However they are worded, all statements below give machine-learned estimates of the named method's results, not calculations or measurements. Some random noise has been added.

With ML-estimated HSE06, the pair dissociation energy (energy needed to split the neutral pair into isolated neutral defects) for In on the Zn sublattice and an extra Fe atom between lattice sites side by side in zinc-blende ZnSe is 0.7 eV.
For a system consisting of Fe at an interstitial site held at the Sb4V cluster in germanium, the ML-estimated HSE06 neutral-interstitial binding energy is 1.98 eV.
Method: ML-estimated HSE06; property: pair binding energy; structure: one Nb atom in an interstitial position and B on the Zn sublattice side by side in zinc-blende ZnSe (remark: all defects neutral); value: about 2.2 eV.
[ML-estimated HSE06] The neutral-pair binding energy (positive when the pair is more stable than its separate neutral parts) for the H interstitial adjacent to Ta at a site normally held by In in In2O3 (Ia-3) is about 0.12 eV.
The ML-estimated r2SCAN value of the bulk-to-interface transfer energy (dopant energy at the best interface site minus that in the semiconductor) for Se occupying one Si site placed at the TaS2-on-Si(001) interface (remark: an idealized interface) is -1.2 eV.
This section concerns a defect pair in quartz-type GeO2 with the W interstitial next to a single Zr interstitial, whose defect binding energy (pair and separate parts all uncharged, positive means bound) in ML-estimated HSE06 is 0.6 eV.
At the ML-estimated r2SCAN level, the relaxed work of separation for Re(0001) on tungsten carbide-type MoC(10-10) with a sheet density of 1.2e15 F atoms per cm² where the two meet (remark: not checked against measurements) is 0.1 J/m².
For reference, the ML-estimated r2SCAN interfacial segregation energy (energy at the preferred interface site, taking the semiconductor interior as zero) for a single Hf interstitial in the interfacial region of PtGe2 (CaCl2 type)/Ge(111) (remark: an idealized interface) is -3.16 eV.
With the ML-estimated r2SCAN functional, the relaxed adhesion energy (work per area to split the interface, minimized over which surface keeps the impurity) for W(110) in contact with SiO2(111) (α-cristobalite structure) across an interface containing 10.5 atoms/nm² of C (remark: not checked against measurements) works out to about 0.7 J/m2.
We report the ML-estimated r2SCAN relaxed interfacial work of separation for the Ir(001)/LiYF4(112) (scheelite structure) interface after the addition of 1.3e15 atoms/cm² of S (remark: not checked against measurements) as 0.0 J/m².
With exchange and correlation described by ML-estimated HSE06, the attachment energy (one extra neutral interstitial joining a neutral cluster, positive if bound) for one Mo atom in an interstitial position held at a vacancy decorated with four In on adjacent substitutional sites in germanium is about 1.92 eV.
Turning to one O atom in an interstitial position bound to a vacancy decorated with two B on adjacent substitutional sites in silicon, the ML-estimated HSE06 sequential binding energy (energy with which the preformed neutral cluster holds one further neutral interstitial) amounts to 2.8 eV.
The ML-estimated HSE06 prediction for the pair dissociation energy (energy needed to split the neutral pair into isolated neutral defects) of a complex of an extra Mo atom between lattice sites and Y on the Ge sublattice at nearest-neighbour separation in GeO2 (P3121) is 6.0 eV.
Within the ML-estimated HSE06 approximation, the pairing energy (isolated neutral defects minus neutral pair, positive if bound) for a pair of adjacent defects in 3C-SiC comprising the V_Si defect and Br on the C sublattice takes the value about 6.06 eV.
For the interface segregation energy (lowest-energy interface site minus semiconductor bulk site) for an extra Ta atom between lattice sites at the plane of contact between Ta (bcc) and Ge(110) (remark: an idealized interface), the ML-estimated r2SCAN value is -4.8 eV.
